Approximate values: calculated results with some random noise added.

Approximate r2SCAN+rVV10 | P2/c MgWO4(010) on Pnma SrCaSi(100) | work of separation | 0.66 J/m²
When the (Y_Hf–Lu_Hf) defect complex in monoclinic HfO2 (P2_1/c) is treated with approximate hybrid DFT (HSE06), the binding energy (positive if they attract) (between neutral defects) is 0.39 eV.
The metastable transition level above valence band (0/-1) obtained with approximate hybrid DFT (HSE06) for the (V_Hf–P_Si) defect complex in zircon-type HfSiO4 (remark: P_Si–v_Hf can rearrange into a lower defect) is about 1.41 eV.
Within approximate DFT (r2SCAN), the upper bound on the migration barrier (in all three dimensions) for Ge migration by the interstitial mechanism in ZrO2 (P21/c, monoclinic, charge 0) comes to 2.61 eV.
Property: hole barrier; system: ErAs on InAlP2(001) (remark: this method failed a lab check: a barrier's change between two contacts on one III–V crystal; this method failed a lab check: a barrier's change between two nitrides or other such compounds on Si or Ge; 4f levels left out); approximate r2SCAN with HSE06 band edges value: 1.64 eV.
Here the partition energy (inside In0.5Ga0.5As less inside InP) for Te_As or Te_P at the In0.5Ga0.5As/InP(001) interface (1.43×10¹⁴/cm²) is given by approximate DFT (r2SCAN) as about -0.29 eV.
What does approximate hybrid DFT (HSE06) give for the binding energy (positive if they attract) (between neutral defects) of the (N_i–Bi_Si) defect complex in Si? about 0.62 eV.
The table lists the approximate DFT (r2SCAN) segregation energy (from the interior of In0.5Ga0.5As) for substitutional Ge on the Al, Ga or In site at the In0.5Al0.5As/In0.5Ga0.5As(001) heterointerface (1.44×10¹⁴/cm²) as about -0.1 eV.
With the approximate hybrid DFT (HSE06) functional, the shift of the band offsets (Ge less Si) for O as an interstitial at the interface of Ge on Si(111) (1.95×10¹⁴ per cm²) works out to -0.06 eV.
Note that the approximate r2SCAN+rVV10 with HSE06 band edges valence offset (film less substrate) for a P3_121 GeO2(10-10)/P6_3/mmc AgCoO2(0001) stack is about -1.39 eV.
Approximate DFT (r2SCAN) | the (N_O–Be_Ga) defect complex in β-Ga2O3 | lowest energy found relative to the nearest pair (charge -2, 4.23 Å apart) | about -0.44 eV
With the approximate DFT (r2SCAN) functional, the segregation energy (from the interior of In0.5Ga0.5As) for Cl as an interstitial at the interface of In0.5Al0.5As on In0.5Ga0.5As(001) (1.44×10¹⁴ per cm²) works out to about -0.28 eV.
When interstitial tin (Sn_i) diffusion in β-Ga2O3 (q = +4) (remark: r2SCAN's barrier changed by +0.36 eV from the smaller supercell to the larger, so it may not be converged in the cell's size; In r2SCAN a form with the displaced host atom further from the guest, or the host further rearranged, lies up to 0.5 eV below the lowest compact form) is treated with approximate DFT (r2SCAN), the upper bound on the migration barrier (within the (1 0 0) plane) is 2.3 eV.
